* BaSnO3/Ba0.5Sr0.5ZrO3 heterojunction on a (001) PbZr0.75Ti0.25O3 substrate: an ML model of a dielectric-dependent hybrid with spin–orbit coupling (remark: this method failed a lab check) valence band offset Ev(BaSnO3) − Ev(Ba0.5Sr0.5ZrO3) -0.13 eV
* BaSnO3/LaGaO3 heterojunction on a (001) SrTiO3 substrate: an ML model of a dielectric-dependent hybrid with spin–orbit coupling (remark: this method failed a lab check) valence band offset Ev(BaSnO3) − Ev(LaGaO3) -0.54 eV
* SrZr0.25Sn0.75O3/LaAl0.5Sc0.5O3 on LaAl0.75Sc0.25O3(001): an ML model of a dielectric-dependent hybrid with spin–orbit coupling (remark: this method failed a lab check) valence band offset Ev(SrZr0.25Sn0.75O3) − Ev(LaAl0.5Sc0.5O3) -0.60 eV
* YInO3/CaSnO3 heterojunction on a (001) SrZrO3 substrate: an ML model of a dielectric-dependent hybrid with spin–orbit coupling (remark: this method failed a lab check) valence band offset Ev(YInO3) − Ev(CaSnO3) 0.80 eV
* β-Al0.75In0.25GaO3/β-Al1.5Ga0.5O3 heterojunction on a (001) β-In0.25Ga1.75O3 substrate: an ML model of a dielectric-dependent hybrid with spin–orbit coupling (remark: this method failed a lab check) valence band offset Ev(β-Al0.75In0.25GaO3) − Ev(β-Al1.5Ga0.5O3) 0.24 eV
* Sr0.5Pb0.5Sn0.75Ti0.25O3/SrSnO3 heterojunction on a (001) LSAT substrate: an ML model of a dielectric-dependent hybrid with spin–orbit coupling (remark: this method failed a lab check) valence band offset Ev(Sr0.5Pb0.5Sn0.75Ti0.25O3) − Ev(SrSnO3) 1.54 eV
* Sr0.5Ca0.5SnO3/PbHfO3 on SrTiO3(001): an ML model of a dielectric-dependent hybrid with spin–orbit coupling (remark: this method failed a lab check) valence band offset Ev(Sr0.5Ca0.5SnO3) − Ev(PbHfO3) -1.55 eV
* NaTaO3/BaTiO3 on KTaO3(001): an ML model of a dielectric-dependent hybrid with spin–orbit coupling (remark: this method failed a lab check) valence band offset Ev(NaTaO3) − Ev(BaTiO3) -0.38 eV
* β-Ga2O3/β-Al1.25Ga0.75O3 on β-In0.25Ga1.75O3(001): an ML model of a dielectric-dependent hybrid with spin–orbit coupling (remark: this method failed a lab check) valence band offset Ev(β-Ga2O3) − Ev(β-Al1.25Ga0.75O3) 0.20 eV
* SrHfO3/LaAl0.5Sc0.5O3 on PbZr0.75Ti0.25O3(001): an ML model of a dielectric-dependent hybrid with spin–orbit coupling (remark: this method failed a lab check) valence band offset Ev(SrHfO3) − Ev(LaAl0.5Sc0.5O3) -0.51 eV
* Ba0.5Sr0.5Hf0.5Sn0.5O3/KTaO3 heterojunction on a (001) Ba0.5Sr0.5ZrO3 substrate: an ML model of a dielectric-dependent hybrid with spin–orbit coupling (remark: this method failed a lab check) valence band offset Ev(Ba0.5Sr0.5Hf0.5Sn0.5O3) − Ev(KTaO3) -0.57 eV
* β-Al1.25Ga0.75O3/β-Al1.5Ga0.5O3 heterojunction on a (001) β-Al1.25In0.5Ga0.25O3 substrate: an ML model of a dielectric-dependent hybrid with spin–orbit coupling (remark: this method failed a lab check) valence band offset Ev(β-Al1.25Ga0.75O3) − Ev(β-Al1.5Ga0.5O3) 0.09 eV
* β-AlIn0.25Ga0.75O3/β-Al0.5In0.5GaO3 on β-AlIn0.25Ga0.75O3(−201): an ML model of a dielectric-dependent hybrid with spin–orbit coupling (remark: this method failed a lab check) valence band offset Ev(β-AlIn0.25Ga0.75O3) − Ev(β-Al0.5In0.5GaO3) -0.49 eV
* YGa0.75Lu0.25O3/Ba0.5Sr0.5Zr0.75Sn0.25O3 on SrTiO3(001): an ML model of a dielectric-dependent hybrid with spin–orbit coupling (remark: this method failed a lab check) valence band offset Ev(YGa0.75Lu0.25O3) − Ev(Ba0.5Sr0.5Zr0.75Sn0.25O3) 0.58 eV
* La0.5Bi0.5GaO3/NaSbO3 heterojunction on a (001) LaScO3 substrate: an ML model of a dielectric-dependent hybrid with spin–orbit coupling (remark: this method failed a lab check) valence band offset Ev(La0.5Bi0.5GaO3) − Ev(NaSbO3) 1.01 eV
* PbTiO3/NaTa0.25Sb0.75O3 on La0.5Bi0.5GaO3(001): an ML model of a dielectric-dependent hybrid with spin–orbit coupling (remark: this method failed a lab check) valence band offset Ev(PbTiO3) − Ev(NaTa0.25Sb0.75O3) 1.98 eV